Mg2Mn3O8(100) surface (space group C2/m, #12) by an ML model of the study of adsorption in HSE06 (starting from r²SCAN's structures) -> H adsorption energy (HSE06) -0.29 eV
Nb6PtNi(111) surface (space group Pm-3, #200) by ML-RPBE -> RPBE adsorption energy of C 0.72 eV